Compound & Space group & Theory & States at Fermi level [per eV per atom] \\
\hline
KMn$_{26}$Cu & P$\bar{3}$ & ML-r2SCAN & 0.554 \\
Ti4Be4AlGe3 & P-6m2 & ML-PBEsol & 0.423 \\
Ca4ScTe5 & I4/mmm & ML-r2SCAN+rVV10 & 0.230 \\
In$_{2}$Sn$_{2}$GeSb$_{3}$ & I4$_{1}$/amd & ML-r2SCAN & 0.393 \\